Estimated by a model fitted to DFT

1. alpha-alumina [R-3c, rhombohedral], defect pair of Zn on the Al site and a Mn interstitial (Zn_Al–Mn_i): ML-estimated HSE06 hybrid DFT (remark: shallow levels aren't counted) trap level E_t − E_v (+4/+3) 0.06 eV
2. zinc-blende InP [F-43m], B on In's site next to a vacancy of In: ML-HSE06 hybrid DFT (remark: shallow levels aren't counted) trap level E_t − E_v (+1/0) 0.22 eV
3. m-zirconia, defect pair of Ca on the Zr site and Mg on the Zr site (Ca_Zr–Mg_Zr): surrogate HSE06 hybrid DFT (remark: shallow levels aren't counted) trap level E_t − E_v (-2/-4) 2.05 eV
4. cubic gallium phosphide, defect pair of Sn on the Ga site and a Fe interstitial (Sn_Ga–Fe_i): surrogate HSE06 hybrid DFT (remark: shallow levels aren't counted) trap level E_t − E_v (+2/+1) 0.67 eV